crystal & method & remark & electron barrier [eV] \\
\hline
TiW(100) [bcc (100)] contact on CaO(100) & ML-r²SCAN+rVV10 with HSE06 band edges & this method failed a lab check & 0.93 \\
Pm-3m LaZn(110) on P-3m1 Ba3MgNb2O9(0001) & ML-r²SCAN+rVV10 with HSE06 band edges & this method failed a lab check & 0.15 \\
SrGa$_4$(112) contact on GaSb(110) & ML-r²SCAN+rVV10 with HSE06 band edges & this method failed a lab check & 0.58 \\
ScSe(100) contact on Ag$_2$MoO$_4$(110) & ML-r²SCAN+rVV10 with HSE06 band edges & this method failed a lab check & 1.19 \\
Li(100) contact on Bi$_2$Te$_3$(0001) & ML-r²SCAN+rVV10 with HSE06 band edges & this method failed a lab check & -0.74 \\
TaSb$_2$(001) contact on CdTe(110) & ML-r²SCAN+rVV10 with HSE06 band edges & this method failed a lab check & 0.23 \\
I4/mmm HfH2(101) on P21/m PbTi3O7(001) & ML-r²SCAN+rVV10 with HSE06 band edges & this method failed a lab check & 0.52 \\
LaZn(100) contact on BaAgP(10$\bar{1}$0) & ML-r²SCAN+rVV10 with HSE06 band edges & this method failed a lab check & 0.50 \\
P-3m1 TiTe2(0001) on P-3m1 Ag2BaS2(0001) & ML-r²SCAN+rVV10 with HSE06 band edges & this method failed a lab check & 1.57 \\
Im-3m K(100) on P-3m1 Tm2O2S(0001) & ML-r²SCAN+rVV10 with HSE06 band edges & this method failed a lab check; 4f levels left out & 0.23 \\
Pnma Nb2C(100) on Fm-3m LuN(100) & ML-r²SCAN+rVV10 with HSE06 band edges & this method failed a lab check & -0.14 \\
P-3m1 ZrTe2(0001) on R-3m Sr3P2O8(0001) & ML-r²SCAN+rVV10 with HSE06 band edges & this method failed a lab check & 5.58 \\